Surrogate-model predictions

crystal & method & remark & work of separation [J/m²] \\
\hline
film of LaZn(111) on MgAg(111) & ML-predicted r2SCAN+rVV10 & - & 2.17 \\
Ir(111) on ZrN(001) (rock salt structure) & ML-predicted r2SCAN+rVV10 & this method has passed no lab check, and failed one on pairs that react & 3.76 \\
film of Ir2P(111) on CdF2(111) & ML-predicted r2SCAN+rVV10 & this method failed a lab check: work of separation & 0.73 \\
film of RuAl(100) on InGaAs2(001) [zincblende (100)] & ML-predicted r2SCAN+rVV10 & this method failed a lab check: work of separation & 3.97 \\